Machine-learning estimates for known or invented materials:

[ML-r²SCAN] V5Th2Al2 (P-1): bulk resistivity times mean free path along the axis where the product is largest = 39.4 ×10⁻¹⁶ Ω m²
[ML-r²SCAN] TaFe6Ge6 (Pmm2): bulk resistivity times mean free path along the axis where the product is largest = 45.0 ×10⁻¹⁶ Ω m²
[ML-r²SCAN] Zr25Al3CuRh3 (R3m): bulk resistivity times mean free path along the axis where the product is largest = 31.3 ×10⁻¹⁶ Ω m²
[ML-r²SCAN] Ba9La9Mg2Ni4Ir3 (P-62m): bulk resistivity times mean free path along the axis where the product is largest = 51 ×10⁻¹⁶ Ω m²
[ML-r²SCAN] SrSc4S6 (Cmcm): bulk resistivity times mean free path along the axis where the product is largest = 186 ×10⁻¹⁶ Ω m²
[ML-r²SCAN] Zr3FeAl3Ge2 (P-62m): bulk resistivity times mean free path along the axis where the product is largest = 35.1 ×10⁻¹⁶ Ω m²
[ML-r2SCAN+rVV10] La2MoTe (R-3m): bulk resistivity times mean free path along the axis where the product is largest = 62 ×10⁻¹⁶ Ω m²
[ML-r²SCAN] CoCu2GeAs3 (P21/c): bulk resistivity times mean free path along the axis where the product is largest = 36.0 ×10⁻¹⁶ Ω m²
[ML-r²SCAN] ScAu4As2 (P42/mnm): bulk resistivity times mean free path along the axis where the product is largest = 29.8 ×10⁻¹⁶ Ω m²
[ML-r²SCAN] Y6Zn9Cr2Ag3Au2 (I-4m2): bulk resistivity times mean free path along the axis where the product is largest = 42.0 ×10⁻¹⁶ Ω m²
[ML-r²SCAN] IrFe8 (I4/mmm): bulk resistivity times mean free path along the axis where the product is largest = 11.4 ×10⁻¹⁶ Ω m²
[ML-r²SCAN] Sr12La9Zn2Ga4 (P-31m): bulk resistivity times mean free path along the axis where the product is largest = 99 ×10⁻¹⁶ Ω m²
[ML-r²SCAN] MgGaPdPb2 (C2/m): bulk resistivity times mean free path along the axis where the product is largest = 25.4 ×10⁻¹⁶ Ω m²
[ML-r²SCAN] YTi2Ir6Pd2 (C2/m): bulk resistivity times mean free path along the axis where the product is largest = 24.7 ×10⁻¹⁶ Ω m²
[ML-r²SCAN] Sc6Ti2Au (C2/m): bulk resistivity times mean free path along the axis where the product is largest = 50.2 ×10⁻¹⁶ Ω m²
[ML-r²SCAN] La3Cu4Zn2 (C2/m): bulk resistivity times mean free path along the axis where the product is largest = 17.4 ×10⁻¹⁶ Ω m²
[ML-r2SCAN+rVV10] NiTe2PS2 (P21/m): bulk resistivity times mean free path along the axis where the product is largest = 183 ×10⁻¹⁶ Ω m²
[ML-r²SCAN] Sr5Zr10CoSb6 (Pca21): bulk resistivity times mean free path along the axis where the product is largest = 151 ×10⁻¹⁶ Ω m²
[ML-r²SCAN] Ni3Ir2 (Pbcm): bulk resistivity times mean free path along the axis where the product is largest = 12.7 ×10⁻¹⁶ Ω m²
[ML-r2SCAN+rVV10] Cu5SnO2 (I4/mmm): bulk resistivity times mean free path along the axis where the product is largest = 43.1 ×10⁻¹⁶ Ω m²
[ML-r2SCAN+rVV10] TaV4Se10 (P1): bulk resistivity times mean free path along the axis where the product is largest = 502 ×10⁻¹⁶ Ω m²
[ML-r²SCAN] F4PdAg2Li (R-3m): bulk resistivity times mean free path along the axis where the product is largest = 330 ×10⁻¹⁶ Ω m²
[ML-r²SCAN] GaHf2Ti (Cmcm): bulk resistivity times mean free path along the axis where the product is largest = 34.6 ×10⁻¹⁶ Ω m²
[ML-r²SCAN] CaMg3Rh (P21/m): bulk resistivity times mean free path along the axis where the product is largest = 20.6 ×10⁻¹⁶ Ω m²
[ML-r²SCAN] CuAuAs (P4/nmm): bulk resistivity times mean free path along the axis where the product is largest = 13.0 ×10⁻¹⁶ Ω m²
[ML-r²SCAN] ZrW14Ge (P4/mmm): bulk resistivity times mean free path along the axis where the product is largest = 20.8 ×10⁻¹⁶ Ω m²
[ML-r²SCAN] Ba3Zr3Al16As6 (Immm): bulk resistivity times mean free path along the axis where the product is largest = 75 ×10⁻¹⁶ Ω m²
[ML-r²SCAN] Ga6Pt11B6 (Pmmm): bulk resistivity times mean free path along the axis where the product is largest = 43.2 ×10⁻¹⁶ Ω m²
[ML-r2SCAN+rVV10] Ba2Pd3AuSb4 (P-4m2): bulk resistivity times mean free path along the axis where the product is largest = 42.4 ×10⁻¹⁶ Ω m²
[ML-r²SCAN] Nb6Rh5Ge (Immm): bulk resistivity times mean free path along the axis where the product is largest = 13.8 ×10⁻¹⁶ Ω m²
[ML-r²SCAN] Y3BiO2 (P-3m1): bulk resistivity times mean free path along the axis where the product is largest = 53 ×10⁻¹⁶ Ω m²
[ML-r²SCAN] LaCoB (P4/nmm): bulk resistivity times mean free path along the axis where the product is largest = 23.5 ×10⁻¹⁶ Ω m²